Learned estimates of DFT results (not first-principles results):

Calculations on Ba2LaMg5Sc2Ag2Au8 in P3m1 with ML-r²SCAN yield a Debye temperature of 180 K. Calculations on the copper aluminum zirconium oxide Cu2AlZrO4 in P-1 with ML-r2SCAN+U yield a distance to the next conduction band of its spin of 0.47 eV. Calculations on the copper ruthenium vanadium oxide Cu7RuV8O32 in P1 with ML-r2SCAN+U and HSE06 yield a largest longitudinal e of 0.59 C/m². With ML-r2SCAN, against HSE06's band edges, we obtain for Ta on Mo's site in RbDyMo2O8 in P2/c (remark: 4f levels left out) a defect's deepest level, from the nearer band edge of 1.65 eV.